Estimated by a model fitted to DFT

compound	system	functional	binding energy (energy released on pairing) for (C_O-W_Si) (q = -2) from C_O (q = -2) + W_Si (q = 0) [eV]
sinoite (Si2N2O)	C-on-O substitution next to a W-on-Si substitution	ML-predicted HSE06 hybrid DFT	1.01